In place of calculations or measurements, all entries below give a machine-learned model's estimate of what the named method would yield. Some random noise has been added.

The ML-predicted HSE06 value of the pair binding energy (energy of the isolated neutral defects minus that of the neutral pair) for the 1NN complex of the Fe-on-Si substitution with a single Pt interstitial in SiGe, ordered as zinc blende (the real alloy is random) is about 1.73 eV.
If you need the pair binding energy (energy of the isolated neutral defects minus that of the neutral pair) for a complex of an interstitial Pd atom and As on the O sublattice at nearest-neighbour separation in monoclinic HfO2, ML-predicted HSE06 gives 4.1 eV.
With the ML-predicted r2SCAN functional, the segregation energy (negative when the best interface site is more stable than a site inside the semiconductor) for the F_i defect at the buried interface of Sb (arsenic type)-covered Ge(110) (remark: an idealized interface) works out to -1.0 eV.
The table lists the ML-predicted HSE06 neutral complex binding energy for the Al_W substitutional defect and the F interstitial in adjacent positions in the WS2 (P63/mmc) lattice as 1.0 eV.
Property: binding energy (drop in energy from two distant neutral defects to one neutral pair); system: a defect pair in ZnS with Se occupying one S site next to Cd on the Zn sublattice; ML-predicted HSE06 value: about 0.7 eV.
As for bulk hexagonal BN with the Nb interstitial sitting right next to vanadium on the B sublattice, the complex binding energy (sum of the two neutral formation energies minus that of the neutral pair) with ML-predicted HSE06 comes out at 2.0 eV.
Result for W(110) deposited over O impurities at 9.3e14 cm⁻² on CaO(110) (rock salt structure) (remark: not checked against measurements), ML-predicted r2SCAN level, interfacial work of separation (both surfaces relaxed, impurity retained by the one that binds it more strongly): 1.1 J/m2.
In this work, the energy of segregation (dopant at the optimal interface site minus dopant in the semiconductor) for substitutional As where Ta2B (relaxed from COD 1511330) meets Si(001) (remark: an idealized interface) at the ML-predicted r2SCAN level is about -0.5 eV.
Applied to a defect pair in CaF2 with a single Na atom replacing Ca next to substitutional C on the F site, ML-predicted HSE06 gives the pair binding energy (neutral charge states, negative if unbound) as 2.40 eV.
If you need the interface segregation energy (lowest-energy interface site minus semiconductor bulk site) for the Ag_i defect at the Si(111) face beneath a layer of Ir (remark: an idealized interface), ML-predicted r2SCAN gives -1.95 eV.
For an interface holding B at a dose of 1.2e15 cm^-2 between Ag(111) and Ta3N5(011) (pseudobrookite structure) (remark: this method failed its lab check), the relaxed work of separation (cost per unit area of detaching the film, with the impurity on the more favourable face) expected from ML-predicted r2SCAN+rVV10 is about 1.24 J/m².
Within the ML-predicted r2SCAN approximation, the work of adhesion (energy per area to part the interface into relaxed surfaces, leaving the impurity where the energy is lower) for the Ag(111)/rutile-type TiO2(110) interface after the addition of an amount of H equivalent to 1/4 ML (remark: not checked against measurements) takes the value 0.49 J/m².
Turning to the first-neighbour pair formed by a single Zr interstitial and Sn substituting for Si in SiGe (F-43m), the ML-predicted HSE06 binding energy (drop in energy from two distant neutral defects to one neutral pair) amounts to 0.39 eV.
In this work, the work of separation (relaxed, with the impurity staying on whichever surface gives the lower energy) for Sr(111) in contact with anti-CdI2-type Ta2C(01-11) across an interface containing 1.0e15 H atoms per square centimetre (remark: this method has passed no lab check, and failed one on pairs that react) at the ML-predicted r2SCAN+rVV10 level is 1.6 J/m2.
